These calculated values have been blurred a little, so none is exact

{"compound": "sinoite (disilicon dinitride oxide)", "system": "vacancy on the nitrogen sublattice (V_N)", "method": "approximate HSE", "remark": "v_N(0) can rearrange into a lower defect; v_N can rearrange into a lower defect", "transition level ε(1-/0) measured from the VBM [eV]": 3.52}
{"compound": "alpha-alumina", "space_group": "R3̄c, No. 167", "system": "defect pair of an yttrium atom occupying an aluminum lattice site and a zirconium atom occupying an aluminum lattice site (Y_Al–Zr_Al)", "method": "approximate HSE", "remark": "some electrons of Y_Al–Zr_Al(-2) may be the host's own; some electrons of Y_Al–Zr_Al(-3) may be the host's own", "transition level ε(3-/2-) measured from the VBM [eV]": 7.57}